# Output of a DFT surrogate for possibly hypothetical materials (not first-principles results)

With ML-r²SCAN+rVV10, we obtain for orthorhombic intermetallic LaHf₂Y (space group Cmcm, #63) a shear modulus of 31 GPa.
With ML-r²SCAN+rVV10, we obtain for tetragonal H₃C₃NO (space group P4₂/nmc, #137) a shear modulus of 8 GPa.
With ML-r2SCAN meta-GGA, we obtain for Sc3AlZnTeAu3 (space group P63/mmc) a shear modulus of 39 GPa.
Calculations on trigonal Ga₄GeMgPdTb₃ (space group P3m1, #156) with ML-r2SCAN meta-GGA yield a shear modulus of 53 GPa.